Estimates for ideal, clean interfaces

{"formula": "NiSb(10-10) deposited on Cu2GeS3(010)", "xc": "ML-r²SCAN+rVV10", "remark": "this method failed a lab check: work of separation", "separation work [J m-2]": 1}
{"formula": "Ti(10-11) deposited on Ru2Si(010)", "xc": "ML-r²SCAN+rVV10", "separation work [J m-2]": 5.31}
{"formula": "Si2N2O(010) deposited on SrCl2(111)", "xc": "ML-r²SCAN+rVV10", "separation work [J m-2]": 0.78}
{"formula": "ScPd3(111) deposited on MgCl2(0001)", "xc": "ML-r²SCAN+rVV10", "remark": "this method failed a lab check: work of separation", "separation work [J m-2]": 0.37}